Surrogate-model predictions

Within surrogate HSE06, Ti on Hf's site next to interstitial Hf in HfO2 (space group Pca21) is found to have a binding energy (positive if they attract) (Fermi level at the conduction band's bottom) of 0.23 eV.
Within ML-estimated HSE06, Zn on La's site next to Zr on La's site in hexagonal La2O3 (space group P-3m1) is found to have a binding energy (positive if they attract) (Zn_La(-3) + Zr_La(-1) → Zn_La–Zr_La(-4)) of 0.24 eV.
Within ML-predicted HSE06, As on O's site next to La on Al's site in alpha-Al2O3 (space group R-3c) is found to have a binding energy (positive if they attract) (between neutral defects) of 0.54 eV.
Mo-site W paired with Mo-site Ta in 2H-molybdenum disulfide (space group P63/mmc) was studied in ML-HSE06, where its binding energy (positive if they attract) (Fermi level at the conduction band's bottom) equals -0.13 eV.
Within ML-predicted HSE06, Ga-site Hf paired with Ga on the N site in gallium nitride is found to have a binding energy (positive if they attract) (Ga_N(-2) + Hf_Ga(+1) → Ga_N–Hf_Ga(-1)) of 1.3 eV.
A Cr interstitial defect paired with Ga-site Sc in gallium arsenide was studied in ML-predicted HSE06, where its binding energy (positive if they attract) (Sc_Ga(0) + Cr_i(+1) → Sc_Ga–Cr_i(+1)) equals 0.23 eV.
Within ML-estimated HSE06, a Co interstitial defect paired with O-site C in zinc oxide is found to have a binding energy (positive if they attract) (C_O(-1) + Co_i(+1) → C_O–Co_i(0)) of 1.24 eV.
Within estimated HSE06, N on O's site next to Sn on Zr's site in monoclinic ZrO2 (space group P21/c) is found to have a binding energy (positive if they attract) (N_O(+3) + Sn_Zr(0) → N_O–Sn_Zr(+3)) of 0.85 eV.
A N interstitial paired with N-site C in aluminum nitride was studied in estimated HSE06, where its binding energy (positive if they attract) (between neutral defects) equals 2.75 eV.
Within ML-HSE06, B-site Ti paired with B-site Nb in boron nitride (space group F-43m) is found to have a binding energy (positive if they attract) (Nb_B(0) + Ti_B(0) → Nb_B–Ti_B(0)) of 1.35 eV.
A H interstitial defect paired with a Cu interstitial defect in low quartz (silica) was studied in ML-predicted HSE06, where its binding energy (positive if they attract) (Fermi level at the valence band's top) equals -1.79 eV.
Si-site K paired with N-site As in beta-silicon nitride (space group P63/m) was studied in ML-HSE06, where its binding energy (positive if they attract) (As_N(0) + K_Si(-3) → As_N–K_Si(-3)) equals 0.48 eV.
Within ML-estimated HSE06, a Li interstitial defect paired with O on a lattice site in diamond (carbon) is found to have a binding energy (positive if they attract) (between neutral defects) of 4.55 eV.
Within ML-HSE06, a Cl interstitial defect paired with an O vacancy in rutile titanium dioxide (space group P42/mnm) is found to have a binding energy (positive if they attract) (between neutral defects) of 0.93 eV.
Within ML-estimated HSE06, C-site Bi paired with Si-site Al in 4H-silicon carbide (space group P63mc) is found to have a binding energy (positive if they attract) (Al_Si(0) + Bi_C(+2) → Al_Si–Bi_C(+2)) of 1.38 eV.
A vanadium interstitial defect paired with an O interstitial in cubic yttrium oxide was studied in estimated HSE06, where its binding energy (positive if they attract) (O_i(-2) + vanadium_i(0) → O_i–vanadium_i(-2)) equals 0.21 eV.
A P vacancy paired with P-site Ga in indium phosphide was studied in estimated HSE06, where its binding energy (positive if they attract) (Ga_P(-1) + v_P(+1) → Ga_P–v_P(0)) equals 0.76 eV.
Within surrogate HSE06, In-site Ge paired with In-site Ca in bixbyite indium oxide (space group Ia-3) is found to have a binding energy (positive if they attract) (between neutral defects) of 2.54 eV.
Within ML-HSE06, O-site I paired with Zr-site C in HZO (space group Pc) (long-range-ordered alloy) is found to have a binding energy (positive if they attract) (C_Zr(-2) + I_O(+1) → C_Zr–I_O(-1)) of 2.56 eV.
Within estimated HSE06, a K interstitial defect paired with Ga-site Fe in gallium phosphide is found to have a binding energy (positive if they attract) (between neutral defects) of 2 eV.
Within estimated HSE06, interstitial H next to interstitial O in 2H-WSe2 (space group P63/mmc) is found to have a binding energy (positive if they attract) (Fermi level at the valence band's top) of 0.38 eV.
Ga-site Ge paired with O-site As in β-gallium oxide (space group C2/m) was studied in ML-estimated HSE06, where its binding energy (positive if they attract) (between neutral defects) equals 2.32 eV.
Within ML-HSE06, Ge-site Zn paired with Ge-site Be in alpha-quartz germanium dioxide is found to have a binding energy (positive if they attract) (Be_Ge(-1) + Zn_Ge(-2) → Be_Ge–Zn_Ge(-3)) of -0.65 eV.
Mg on Sc's site next to W on Sc's site in cubic Sc2O3 (space group Ia-3) was studied in ML-estimated HSE06, where its binding energy (positive if they attract) (Mg_Sc(-1) + W_Sc(0) → Mg_Sc–W_Sc(-1)) equals 0.1 eV.